Surrogate-model predictions

[ML-predicted r2SCAN+rVV10] P-3m1 Co2AlSi2(11-20) on P63mc Ru7B3(11-20): work of interfacial separation = 4.55 J m-2
[ML-predicted r2SCAN+rVV10] CuInS2 (110) [I-42d] on HfSe3 (101) [P21/m]: work of interfacial separation = 0.44 J m-2
[ML-predicted r2SCAN+rVV10] HfN (100) [Fm-3m] on NbGa3 (001) [I4/mmm]: work of interfacial separation = 2.32 J m-2
[ML-predicted r2SCAN+rVV10] CuPd (110) on top of baryte-type BaSO4 (100) (remark: this method failed a lab check: a work of adhesion's change between two substrates): work of separation (WoS) = 0.64 J m-2
[ML-predicted r2SCAN+rVV10] AlB2 (10-11) [P6/mmm] on LiAlGe (110) [F-43m] (remark: this method failed a lab check: work of separation): work of interfacial separation = 1.55 J m-2
[ML-predicted r2SCAN+rVV10] AlGaAs2 (100) [P-4m2] [zincblende (110)] on AlP (110) [F-43m]: work of interfacial separation = 2.2 J m-2
[ML-predicted r2SCAN+rVV10] YNi2 (111) [Fd-3m] on ScB12 (111) [Fm-3m]: work of interfacial separation = 5.51 J m-2
[ML-predicted r2SCAN+rVV10] Cu (001) on top of rhombohedral trifluoride-type AlF3 (11−20) (remark: this method failed a lab check: a work of adhesion's change between two substrates): work of separation (WoS) = 0.31 J m-2
[ML-predicted r2SCAN+rVV10] Ni5Ge3 (110) [C2] on TlI (001) [Cmcm] (remark: this method failed a lab check: work of separation): work of interfacial separation = 0.89 J m-2
[ML-predicted r2SCAN+rVV10] Mg (0001) [P63/mmc] on TiO2 (101) [P42/mnm] (remark: this method failed a lab check: work of separation): work of interfacial separation = 1.45 J m-2
[ML-predicted r2SCAN+rVV10] Pm-3m Pd3Sn(111) on Amm2 BaTiO3(010) (remark: this method failed a lab check: work of separation): work of interfacial separation = 0.88 J m-2
[ML-predicted r2SCAN+rVV10] Pm-3m HfRu(110) on I-4 Zr3Te(110): work of interfacial separation = 3.8 J m-2
[ML-predicted r2SCAN+rVV10] NiAl (110) on top of orthorhombic perovskite-type NaTaO3 (001) (remark: this method failed a lab check: a work of adhesion's change between two substrates): work of separation (WoS) = 1.06 J m-2
[ML-predicted r2SCAN+rVV10] AuBr (001) [P42/ncm] on MgTa2O6 (100) [P42/mnm]: work of interfacial separation = 0.22 J m-2
[ML-predicted r2SCAN+rVV10] P4/mmm TiAl(110) on P21/c SrNb2O6(011) (remark: this method failed a lab check: work of separation): work of interfacial separation = 0.97 J m-2
[ML-predicted r2SCAN+rVV10] Pm-3n Nb3Sn(100) on F-43m GaP(110) (remark: this method failed a lab check: work of separation): work of interfacial separation = 2.38 J m-2